Approximate values: calculated results with some random noise added.

What does approximate r2SCAN give for the E$_{form}$(vacancy) of vacancy-mediated Mg diffusion on the Ti sublattice in titanium (P6$_3$/mmc, hcp)? about 2.3 eV.
With approximate HSE06, the E$_b$ for neutral defects (> 0 is attractive) for a vacant O site next to N replacing O in zirconium orthosilicate (I4$_1$/amd) is 1.04 eV.
In the approximate r²SCAN+rVV10 with HSE06 band edges description of a bilayer with LaOCl on top of SiH, the conduction band discontinuity ΔE$_c$ (positive if higher in LaOCl) is 0.54 eV.
Q: What is the approximate r²SCAN+rVV10 with HSE06 band edges conduction band discontinuity ΔE$_c$ (positive if higher in PdS$_2$) for a bilayer with PdS$_2$ on top of MoSeTe? A: -0.4 eV.
Approximate r2SCAN predicts the E$_b$ for (In$_\text{Si}$–Se$_\text{Si}$)$^{0}$ formed from In$_\text{Si}^{-}$ + Se$_\text{Si}^{+}$ (> 0 is attractive) for Se at a substitutional site next to In at a substitutional site in c-silicon to be about 1.35 eV.
